Machine-learning estimates, not calculations

ML-r²SCAN+rVV10 run on Nb(110) (Im-3m)/ScPd3(111) (Pm-3m) finished: work of separation = 3.81 J/m²